crystal	symmetry	system	method	remark	result
orthorhombic IrCoP(110)	Pnma, No. 62	-	ML-RPBE	-	DFT-RPBE adsorption energy E_ads of H -0.5 eV
Al0.9375Ga0.0625As/In0.875Al0.0625Ga0.0625P heterojunction, (001) orientation, at the in-plane lattice constant of GaAs	-	-	ML-HSE06 + spin-orbit coupling	this method failed a lab check	ΔEc (In0.875Al0.0625Ga0.0625P relative to Al0.9375Ga0.0625As) -0.2 eV
trigonal CrAlCo2O4	P-3m1, No. 164	-	ML-r2SCAN+U and HSE06	-	static εr 9
1L Bi2Te3 in contact with Ta2Se	-	-	ML-r2SCAN+rVV10 with HSE06 band edges	this method failed a lab check	n-type Schottky barrier height -0.7 eV
Mg2InC	P63/mmc	(10-10) surface	ML-DFT-r2SCAN	-	specific surface energy 0.7 J/m²
Fm-3m Ar(111) on Ibam SiSe2(010), fit 2	-	-	ML-r2SCAN+rVV10 with HSE06 band edges	-	ΔEv (Ar relative to SiSe2) -4.8 eV
Ti6MnC6N	R-3	-	ML-DFT-r2SCAN	-	Drude plasma energy ħΩ_p 3.0 eV
monoclinic Sn9Zr6Hf2C5	P2/m, No. 10	-	ML-DFT-r2SCAN	-	bulk resistivity at room temperature 20 μΩ·cm